Surrogate-model predictions

Calculations on P63/mmc Be(0001) on Pm-3m TaIr3(100) with ML-r²SCAN+rVV10 yield a work of separation of 5.2 J/m².